A fitted model's guesses for possibly hypothetical materials (not first-principles results):

lanthanum scandium telluride (LaSc2Te4) [Pnma] was studied in ML-r²SCAN+rVV10, where its heat of formation equals -1.59 eV/atom.

Within ML-r²SCAN+U, CoBr2·6H2O [C2/m] is found to have a heat of formation of -1.06 eV/atom.

Within ML-r2SCAN, titanium platinum boride (Ti2PtB3) [R-3m] is found to have a heat of formation of -0.93 eV/atom.

barium platinum phosphide (Ba2Pt8P) [Amm2] was studied in ML-PBEsol, where its heat of formation equals -0.65 eV/atom.

tungsten rhenium iridium boride (WReIrB6) [Ama2] was studied in ML-r2SCAN, where its heat of formation equals -0.34 eV/atom.

Within ML-r²SCAN+rVV10, strontium yttrium silicide (Sr11YSi9) [C2/c] is found to have a heat of formation of -0.53 eV/atom.

C4H6HgN8S2 [P21/c] was studied in ML-r²SCAN+rVV10, where its heat of formation equals 0.09 eV/atom.

Within ML-r²SCAN+rVV10, KNaMg2Sb2 [P4mm] is found to have a heat of formation of -0.68 eV/atom.